Estimates for ideal, clean interfaces

Formula & Method & Remark & Result \\
\hline
Pm-3m LaZn(111) on C2/m ZnV2O6(10-1) & surrogate r2SCAN+rVV10 & this method failed a lab check: work of separation & interface separation energy 3.22 J m-2 \\
HoTe(100) grown on ZrCoBi(100) & surrogate r2SCAN+rVV10 & this method failed a lab check: work of separation & interface separation energy 1.92 J m-2 \\
Mo₂N(001) grown on SnO₂(100) & surrogate r2SCAN+rVV10 & this method failed a lab check: work of separation & interface separation energy 2.38 J m-2 \\
Rh(001) deposited on ZrSi(210) & surrogate r2SCAN+rVV10 & this method has passed no lab check, and failed one on pairs that react & work of interfacial separation per unit area 5.04 J m-2 \\
CoAl(110) deposited on ZrC(001) & surrogate r2SCAN+rVV10 & this method has passed no lab check, and failed one on pairs that react & work of interfacial separation per unit area 2.58 J m-2 \\
TaB₂(0001) grown on AcH₂(110) & surrogate r2SCAN+rVV10 & - & interface separation energy 1.92 J m-2 \\
Na(110) deposited on Ti-terminated Ti₂GaC(0001) & surrogate r2SCAN+rVV10 & this method has passed no lab check, and failed one on pairs that react & work of interfacial separation per unit area 1.39 J m-2 \\
TmIn₃(111) grown on Ca₂SnO₄(010) & surrogate r2SCAN+rVV10 & this method failed a lab check: work of separation & interface separation energy 2.15 J m-2 \\
PdCu₃(110) grown on Cu₂ZnGeS₄(110) & surrogate r2SCAN+rVV10 & this method failed a lab check: work of separation & interface separation energy 1.8 J m-2 \\
TiAl(001) grown on CoGa₃(001) & surrogate r2SCAN+rVV10 & - & interface separation energy 4.66 J m-2 \\
RuAl(111) grown on CaMg₂Bi₂(0001) & surrogate r2SCAN+rVV10 & this method failed a lab check: work of separation & interface separation energy 2.77 J m-2 \\
Ti₂AlC(0001) grown on orthorhombic BiVO₄(010) & surrogate r2SCAN+rVV10 & this method failed a lab check: work of separation & interface separation energy 3.64 J m-2 \\